Rough figures, taken from calculations and perturbed at random

approximate HSE06 run on MoS2, Zn interstitial carrying total charge 0, bulk 2H finished: activation energy for migration (within the (0 0 1) plane) = 1.35 eV
approximate r2SCAN run on garnet Y3Al5O12, Ca_i with charge +2 finished: diffusion barrier (in all three dimensions) = 0.94 eV
approximate r2SCAN run on ZnS, Ni(i), q = 0, zinc-blende finished: activation energy for migration (in all three dimensions) = 0.6 eV
approximate r2SCAN run on InP, +3 state of interstitially diffusing Ga, zinc-blende finished: kinetic barrier to long-range diffusion (in all three dimensions) = 1.17 eV
approximate r2SCAN run on Si, vacancy-mediated N_Si (V_Si partner) in the -1 charge state, diamond-cubic, unpaired electrons: 2 finished: migration barrier (in all three dimensions) = 2.8 eV
approximate HSE06 run on LaAlO3 (R-3c), gold migration by the interstitial mechanism, rhombohedral, charge +3 finished: diffusion barrier (in all three dimensions) = 2.66 eV
approximate r2SCAN run on TaC, Au on Ta moving with a neighbouring V_Ta, rock-salt finished: rate-limiting migration barrier (in all three dimensions) = 4.56 eV
approximate HSE06 run on HfSiO4, +3 state of the Cl_O–V_O complex, zircon-type finished: energy barrier for diffusion (excluding formation) (in all three dimensions) = 3.69 eV
approximate r2SCAN run on Au (Fm-3m), Si substituting Au and migrating via a Au vacancy, fcc finished: long-range migration barrier (in all three dimensions) = 0.13 eV
approximate r2SCAN run on WS2 (P63/mmc), Ti migration by the interstitial mechanism, bulk 2H, charge +2, unpaired electrons: 2 (remark: r2SCAN's barrier changed by -0.15 eV from the smaller supercell to the larger, so it may not be converged in the cell's size) finished: migration barrier (within the (0 0 1) plane) = 0.74 eV
approximate r2SCAN run on polar orthorhombic HfO2, diffusing S interstitials in charge state +2 finished: diffusion barrier (along [0 0 1]) = 0.58 eV
approximate HSE06 run on BN, S atom at an interstitial site in the 0 charge state, hexagonal finished: migration barrier (within the (0 0 1) plane) = 0.38 eV